Output of a DFT surrogate for materials that may not exist (not simulated directly):

According to ML-r2SCAN, amorphous HfSiO4 with a largely disordered Ni3Hf metal gate (remark: a learned potential made the glass; this method failed a lab check) has an effective work function of 4.13 eV.

According to ML-r2SCAN, Ru3W on amorphous HfO2 (remark: a learned potential made the glass; this method failed a lab check) has an effective work function of 4.26 eV.